Estimates for ideal, clean interfaces

ML-r2SCAN+rVV10 gives lithium(111) (Im-3m)/tantalum digermanide (0001) (P6222) an interfacial work of separation of 2.1 J/m2.
ML-r2SCAN+rVV10 predicts that molybdenum phosphide (10-11) (P-6m2)/yttrium monosilicide (010) (Cmcm) has an interfacial work of separation of 3.1 J/m2.
ML-r2SCAN+rVV10 predicts that V3Sb(100) (Pm-3n)/manganese arsenide (10-10) (P63/mmc) has an interfacial work of separation of 2.7 J/m2.
ML-r2SCAN+rVV10 gives lead(111) in contact with barium tungstate (101) (remark: this method failed a lab check: a work of adhesion's change between two substrates) an interfacial work of separation of 0.4 J/m2.
ML-r2SCAN+rVV10 gives Cmcm VB(010) on P6222 CrSi2(10-10) (remark: this method failed a lab check: work of separation) an interfacial work of separation of 4.8 J/m2.
ML-r2SCAN+rVV10 gives silver(110) (Fm-3m)/Si2CN4(100) (Aea2) (remark: this method failed a lab check: work of separation) an interfacial work of separation of 0.9 J/m2.
ML-r2SCAN+rVV10 gives gold(110) (Fm-3m)/titanium monoxide (001) (C2/m) an interfacial work of separation of 2.6 J/m2.